Estimates for ideal, clean interfaces

## I41/a CaZnF4(112) on Fm-3m GeTe(111)
ML-r2SCAN+rVV10 results
ideal work of separation: 0.4 J m-2

## La(001)/LaGaO₃(010)
ML-r2SCAN+rVV10 results
remark: this method failed a lab check: a work of adhesion's change between two substrates
ideal work of separation: 3.55 J m-2

## tetragonal NbIr(110)/orthorhombic SrNbO₃(010) interface
ML-r2SCAN+rVV10 results
ideal work of separation: 3.72 J m-2

## orthorhombic MoGe₂(001)/cubic ThP(100) interface
ML-r2SCAN+rVV10 results
ideal work of separation: 1.99 J m-2

## cubic TiN(100)/orthorhombic Pd₃S(001) interface
ML-r2SCAN+rVV10 results
ideal work of separation: 1.77 J m-2

## P-3m1 PtSe2(0001) on Fm-3m Co2FeSi(110)
ML-r2SCAN+rVV10 results
ideal work of separation: 1.44 J m-2

## tetragonal Ba₂Nb₅O₉(001)/cubic C(100) interface
ML-r2SCAN+rVV10 results
remark: this method failed a lab check: work of separation
ideal work of separation: 3.25 J m-2

## Cmcm NiB(010) on I4/m Hf5Te4(110)
ML-r2SCAN+rVV10 results
ideal work of separation: 1.68 J m-2

## P63/mcm Ti5Si3(0001) on P-6m2 GaSe(0001)
ML-r2SCAN+rVV10 results
remark: this method failed a lab check: work of separation
ideal work of separation: 1.2 J m-2

## cubic PrB₆(111)/trigonal ZrTe₂(0001) interface
ML-r2SCAN+rVV10 results
ideal work of separation: 0.45 J m-2

## orthorhombic NbB(010)/orthorhombic Mo₂C(111) interface
ML-r2SCAN+rVV10 results
ideal work of separation: 4.85 J m-2

## orthorhombic Hf₃AlN(001)/rhombohedral Ni₃C(011̄2) interface
ML-r2SCAN+rVV10 results
ideal work of separation: 4.44 J m-2